Estimated by a model fitted to DFT

orthorhombic silver thiophosphate (010)/tetragonal bismuth oxyselenide (101) by ML-predicted r²SCAN+rVV10 -> work per unit area to separate the interface into two free surfaces 0.43 J/m2
tetragonal Sr3Ti2O7(001)/tetragonal CZTS(100) by ML-predicted r²SCAN+rVV10 -> work per unit area to separate the interface into two free surfaces 0.34 J/m2
cubic yttrium hexaboride (111)/cubic sodium telluride (111) by ML-predicted r²SCAN+rVV10 (remark: this method failed a lab check: work of separation) -> work per unit area to separate the interface into two free surfaces 0.42 J/m2
cubic HfW2(110)/cubic indium phosphide (110) by ML-predicted r²SCAN+rVV10 (remark: this method failed a lab check: work of separation) -> work per unit area to separate the interface into two free surfaces 3.18 J/m2
Fm-3m ZrO2(110) on C2/c SnNb2O6(100) by ML-predicted r²SCAN+rVV10 -> work per unit area to separate the interface into two free surfaces 1.29 J/m2
tetragonal zinc aluminum selenide (100)/cubic potassium fluoride (100) by ML-predicted r²SCAN+rVV10 -> work per unit area to separate the interface into two free surfaces 0.17 J/m2
palladium(001) in contact with aluminum nitride (11−20) by ML-predicted r²SCAN+rVV10 (remark: this method failed its lab check) -> reversible work per unit area to separate the interface into two free surfaces 2.46 J/m2
rhombohedral LaCuO3(11-20)/tetragonal Ir3Si(001) by ML-predicted r²SCAN+rVV10 -> work per unit area to separate the interface into two free surfaces 3.29 J/m2
orthorhombic dimolybdenum carbide (101)/trigonal calcium magnesium nitride (0001) by ML-predicted r²SCAN+rVV10 (remark: this method failed a lab check: work of separation) -> work per unit area to separate the interface into two free surfaces 2.4 J/m2
hexagonal Zr3Al3C5(0001)/cubic potassium hexachloroplatinate (111) by ML-predicted r²SCAN+rVV10 (remark: this method failed a lab check: work of separation) -> work per unit area to separate the interface into two free surfaces 1.71 J/m2
F-43m BeTe(100) on R-3m NaYS2(10-14) by ML-predicted r²SCAN+rVV10 -> work per unit area to separate the interface into two free surfaces 0.94 J/m2
trigonal SrMg2Bi2(0001)/trigonal GST(0001) by ML-predicted r²SCAN+rVV10 -> work per unit area to separate the interface into two free surfaces 0.4 J/m2
AgMg(110) in contact with Sr-ended strontium hafnate (010) by ML-predicted r²SCAN+rVV10 (remark: this method failed a lab check: a work of adhesion's change between two substrates) -> reversible work per unit area to separate the interface into two free surfaces 0.9 J/m2
rhenium(0001) in contact with yttrium disilicate (111) by ML-predicted r²SCAN+rVV10 (remark: this method failed a lab check: a work of adhesion's change between two substrates) -> reversible work per unit area to separate the interface into two free surfaces 1.01 J/m2
tetragonal hafnium oxide (001)/silica(101) (I-42d) by ML-predicted r²SCAN+rVV10 -> work per unit area to separate the interface into two free surfaces 2.63 J/m2
calcium(111) in contact with TiAl-ended Ti3AlC(001) by ML-predicted r²SCAN+rVV10 (remark: this method has passed no lab check, and failed one on pairs that react) -> reversible work per unit area to separate the interface into two free surfaces 1.54 J/m2